All values below are estimates from a machine-learned model of what the named method would give, not calculations or measurements. Some random noise has been added.

Density functional theory with ML-predicted HSE06 puts the pair binding energy (energy of the isolated neutral defects minus that of the neutral pair) for Ge with the Al-on-Ge substitution sitting right next to the Mo_i defect at 1.7 eV.
According to ML-predicted r2SCAN, the relaxed work of separation (cost per unit area of detaching the film, with the impurity on the more favourable face) for the Cu(111)/YF3(010) (β-YF3 structure) stack with O impurities at 2.7e14 cm⁻² between the layers (remark: not checked against measurements) equals about 0.6 J/m².
The entry for an extra Al atom between lattice sites at the Si(111) face beneath a layer of Ti3Rh5 (remark: an idealized interface) records the ML-predicted r2SCAN segregation energy (final minus initial energy as the dopant leaves the semiconductor interior for the best interface site) as about -3.2 eV.
Method: ML-predicted HSE06; property: defect binding energy (pair and separate parts all uncharged, positive means bound); structure: SiGe, ordered as zinc blende (the real alloy is random) containing the Be_Ge substitutional defect and a single Ta atom replacing Ge as nearest neighbours; value: 1.0 eV.
ML-predicted HSE06 total binding energy for a dopant-vacancy complex of composition S2ZnV in germanium (remark: all defects neutral): about 5.6 eV.
